Output of a DFT surrogate for possibly hypothetical materials.

1. orthorhombic SrAgAuAl5 [No. 44]: ML-r²SCAN dip reflectance 56.4 %
2. tetragonal K2Hf5AlMo4Au4 [No. 99]: ML-r²SCAN dip reflectance 43.8 %
3. tetragonal Hf3Co2Al [No. 123]: ML-r²SCAN dip reflectance 48.4 %
4. monoclinic Ti2MnCrFe8Si4 [No. 12]: ML-r²SCAN dip reflectance 52.8 %
5. tetragonal Hf2MoGa [No. 123]: ML-r²SCAN dip reflectance 46.9 %
6. rhombohedral La2SnS [No. 166]: ML-r2SCAN+rVV10 dip reflectance 33.3 %
7. orthorhombic V10Pd3Rh3 [No. 65]: ML-r²SCAN dip reflectance 59.1 %
8. orthorhombic La9Er6Mg5Sc [No. 58]: ML-r²SCAN dip reflectance 60.1 %